Estimates for ideal, clean interfaces

According to ML-r2SCAN+rVV10, Dy(0001)/zinc-blende BN(110) (remark: this method failed a lab check: work of separation) has a W_sep of 2.51 J/m2. According to ML-r2SCAN+rVV10, ZrTe₃(001)/HfH₂(101) has a W_sep of 0.93 J/m2. At the ML-r2SCAN+rVV10 level, Fm-3m Co2MnSi(111) on I4/mmm NbPd3(001) shows a W_sep of 4.65 J/m2. According to ML-r2SCAN+rVV10, VN(100)/PrMg₂(100) has a W_sep of 2.01 J/m2. At the ML-r2SCAN+rVV10 level, Bi(01-12)/TiRe(100) shows a W_sep of 2.59 J/m2. At the ML-r2SCAN+rVV10 level, LaSeF(10-12)/CaAgAs(10-10) shows a W_sep of 1.28 J/m2. According to ML-r2SCAN+rVV10, Ag(100)/HfPdSn(110) (remark: this method failed a lab check: work of separation) has a W_sep of 2.35 J/m2. According to ML-r2SCAN+rVV10, Ru(0001) on a HfSi₂(101) substrate (remark: this method has passed no lab check, and failed one on pairs that react) has a W_sep of 4.31 J/m2. At the ML-r2SCAN+rVV10 level, Fm-3m YP(100) on R-3m NaHoS2(10-14) (remark: this method failed a lab check: work of separation) shows a W_sep of 1.35 J/m2. At the ML-r2SCAN+rVV10 level, P21/m TaSe3(001) on P4/nmm BiOI(001) (remark: this method failed a lab check: work of separation) shows a W_sep of 0.2 J/m2. According to ML-r2SCAN+rVV10, PrCd(110)/TiW(111) [bcc (111)] has a W_sep of 3.02 J/m2. According to ML-r2SCAN+rVV10, RbO(001)/CoO(100) has a W_sep of 0.31 J/m2. At the ML-r2SCAN+rVV10 level, Nb₃B₂(111)/Ti₂N(210) shows a W_sep of 4.7 J/m2. According to ML-r2SCAN+rVV10, Ag(111)/body-centered cubic W(110) has a W_sep of 3.14 J/m2. At the ML-r2SCAN+rVV10 level, Na(110)/LuPd(111) shows a W_sep of 1.15 J/m2. According to ML-r2SCAN+rVV10, Ti₃O(0001)/VH₂(111) has a W_sep of 4.22 J/m2. According to ML-r2SCAN+rVV10, SiO₂(110) [I-42d]/SiS₂(110) has a W_sep of 0.36 J/m2. At the ML-r2SCAN+rVV10 level, I41/a SrZnF4(112) on P-3m1 MgBr2(0001) shows a W_sep of 0.24 J/m2. According to ML-r2SCAN+rVV10, TaSi₂(10-10)/Ge(110) (remark: this method failed a lab check: work of separation) has a W_sep of 2.49 J/m2. At the ML-r2SCAN+rVV10 level, I4/mmm Sr4As2O(101) on P63/mmc BN(0001) shows a W_sep of 0.38 J/m2. At the ML-r2SCAN+rVV10 level, NiGe(001)/Ag₃AsS₃(11-20) (remark: this method failed a lab check: work of separation) shows a W_sep of 1.19 J/m2. According to ML-r2SCAN+rVV10, P63/mcm Zr5Si3(10-10) on Pnma NdGaO3(001) (remark: this method failed a lab check: work of separation) has a W_sep of 3.12 J/m2. At the ML-r2SCAN+rVV10 level, Pnma TiB(001) on P6/mmm ZrB2(10-11) shows a W_sep of 3.76 J/m2. At the ML-r2SCAN+rVV10 level, TaS₂(0001)/CoSi₂(111) shows a W_sep of 1.25 J/m2. At the ML-r2SCAN+rVV10 level, P63/mmc RhTe(10-10) on Pm-3m Mg3NF3(100) (remark: this method failed a lab check: work of separation) shows a W_sep of 0.33 J/m2. According to ML-r2SCAN+rVV10, Pm-3m SrTiO3(100) on C2/m In2Si2O7(110) has a W_sep of 1.43 J/m2. According to ML-r2SCAN+rVV10, LaSe(100)/cubic CdS(110) (remark: this method failed a lab check: work of separation) has a W_sep of 1.04 J/m2. At the ML-r2SCAN+rVV10 level, Ag(100)/CuAu(110) shows a W_sep of 2.46 J/m2. According to ML-r2SCAN+rVV10, Zr₅Si₃(10-11)/Co₂FeAl(110) has a W_sep of 3.35 J/m2. According to ML-r2SCAN+rVV10, Mo₃Ge(100)/BaNbO₃(111) has a W_sep of 3.12 J/m2. According to ML-r2SCAN+rVV10, TiB₂(10-11)/BaBr₂(001) (remark: this method failed a lab check: work of separation) has a W_sep of 0.7 J/m2. At the ML-r2SCAN+rVV10 level, Au(001) on a CaWO₄(112) substrate (remark: this method failed a lab check: a work of adhesion's change between two substrates) shows a W_sep of 0.63 J/m2.